Q: What does ML-r²SCAN give for ordered Sn0.5Ge0.5P2 (space group Pbam, #55)?
A: The predicted band gap Eg is 1.05 eV.

Task: estimate the ML-r²SCAN+rVV10 result for monolayer MoSi2N4 on Al(111).
Answer: rigid work of separation 0.32 J/m^2